| compound | space group | method | remark | predicted band gap [eV] |
|---|---|---|---|---|
| RuKLi2Cl6 | Immm | ML-HSE06 | - | 1.92 |
| ordered Cd0.25Zn0.75S | P3m1 | ML-G0W0 with spin-orbit coupling | - | 3.02 |
| InGaSb2 | I-42d | ML-HSE06 | - | 0.57 |
| GaBi8Y7Ca8Se32 | C2/m | ML-HSEsol | - | 1.59 |
| CaGdThP3O12 | P1 | ML-HSE06 | - | 6.79 |
| PtTl2Ti3O9 | Pbcn | ML-HSE06 | - | 2.42 |
| CaY2SiO4 | C2 | ML-GW (G₀W₀@HSE06) | - | 1.64 |
| SiSnS3 | Ccce | ML-HSE06 | - | 2.25 |
| Mg2SrAs2 | Fm-3m | ML-HSE06 | - | 1.86 |
| Ni2Sr2O5 | C2/c | ML-GW (G₀W₀@r2SCAN) | - | 1.88 |
| Sn2ZnBaO6 | Cm | ML-HSE06 | - | 3.23 |
| AlYCa2Sr3Si5O18 | P21/m | ML-HSEsol | - | 6.49 |
| Nb2CsPS10 | Pc | ML-DD-r2SCANH with spin-orbit coupling | - | 3.00 |
| Mo2Ta3CsO14 | R-3m | ML-HSE06 | - | 4.17 |
| NaBiF4 | P3 | ML-HSE06 | - | 6.33 |
| ZnCdTeSe | R3m | ML-GW (G₀W₀@r2SCAN) | - | 1.78 |
| Mn2Ba2Si2C | C2/m | ML-HSE06 | - | 0.00 |
| PbInCa15K2O35 | P-1 | ML-HSE06 | - | 2.69 |
| MgEr2S4 | Pnma | ML-HSE06 | 4f levels left out | 3.35 |
| Ca2BeIn6O12 | P21 | ML-HSE06 | - | 3.30 |
| Al2MgTe4 | I-42m | ML-GW (G₀W₀@r2SCAN) | - | 2.76 |
| K6Sc2TeSe3S4 | P21/m | ML-GW (G₀W₀@r2SCAN) | - | 2.36 |
| CuLuSb2 | P4/nmm | ML-HSE06 | - | 0.00 |
| Mo3GaS3 | P63/m | ML-HSE06 | - | 0.00 |